Formula  Space group  Method  ε_1 at 633 nm
Ba3SrMg8  P3m1  ML-r2SCAN meta-GGA  -9.8
La6Hf4V2In9  No. 123  ML-r2SCAN meta-GGA  -0.5
YMg3Sc11Pt7  No. 99  ML-r2SCAN meta-GGA  -3.7
YRhSb2  No. 15  ML-r2SCAN+rVV10  2.9
ZrPd6Si4  No. 187  ML-r2SCAN meta-GGA  2.8
AlInBi  C2/m  ML-r2SCAN+rVV10  -23.7
Ba4Ga2IrRuO12  No. 166  ML-r2SCAN meta-GGA  6.3
La42Ti5NbCu7Ag7  P-3c1  ML-r2SCAN meta-GGA  -11.7